Estimates, from a fitted model

For each compound: ML-estimated volume per atom [Å³]; ML-estimated formation enthalpy [eV per atom]; ML-estimated bulk modulus [GPa]; ML-estimated thermal conductivity [W/m·K]
Br$_2$Cl$_4$Cs$_2$H$_2$Hg$_2$O: 27.1 -1.19 14.6 0.285
GaLa$_6$Ni$_2$: 28.6 -0.35 39.6 1.13
Fe$_3$H$_3$O$_5$Si [P2$_1$/c, no. 14]: 9.66 -1.56 88 2.65
H4I2MnO8: 12.06 -0.88 32.8 1.05
Li$_4$N$_6$Sr$_3$W$_2$: 13.39 -0.86 85 4.13
Fe0.05Tl0.95F3: 13.88 -1.93 45.5 1.43
GaIn$_3$O$_9$W: 11.63 -2.02 180 2.96
Br$_2$Ce$_2$CrN$_4$P: 17.00 -1.50 77 3.02
F$_5$O$_2$Rb$_2$SSc: 17.20 -2.88 26.6 1.07
Nd2P2BiO: 22.8 -1.74 75 2.89
TaRuGe: 15.17 -0.46 220 5.0
B$_3$H$_{10}$C$_2$BrO$_7$: 9.85 -1.26 17.0 1.53
K0.99Au0.01CrPt2: 21.0 -0.21 65 12.8
Ag$_2$CaSi$_2$: 19.11 -0.27 83 58
K2Fe2H8C4O13F2: 11.05 -1.47 35.2 1.45
PtS$_2$Tl$_2$: 23.6 -0.39 39.3 1.37
GdPd$_2$Sn: 19.22 -0.91 108 10.0
ReC$_{0.08}$N$_{0.92}$Cl$_4$: 25.6 -0.45 11.4 1.72
NbAl0.75In0.25Te2O8: 13.74 -2.02 54 1.42
TaC0.99Ge0.01: 11.01 -0.74 344 51
Ba$_3$KRu$_{1.2}$Fe$_{0.8}$O$_9$: 15.06 -2.18 82 1.51
Cu$_{0.9}$Li$_{0.1}$O: 10.55 -0.86 135 4.29
ClGe$_2$MgNa$_3$O$_6$ [Fd-3, no. 203]: 14.95 -2.21 57 1.94
BaCrBO4: 12.68 -2.85 96 2.99
H$_{14}$In$_3$O$_{20}$Tb$_2$V$_3$: 9.64 -1.83 84 1.65
S$_{11}$Sr$_2$Tc$_6$: 19.29 -0.96 65 2.46
AlBIr$_3$: 12.58 -0.48 282 23.4
F$_{12}$RbSb$_2$: 15.60 -2.50 14.3 1.56
CaCs$_2$O$_4$Si: 18.63 -2.82 55 1.12
Na2Pb2O3: 17.72 -1.36 33.8 1.48
AlC$_3$F$_5$NS$_2$ [P-1, no. 2]: 15.78 -1.44 12.4 1.66
Ho$_3$In$_5$S$_{12}$ [P2$_1$/m, no. 11]: 22.3 -1.33 69 1.40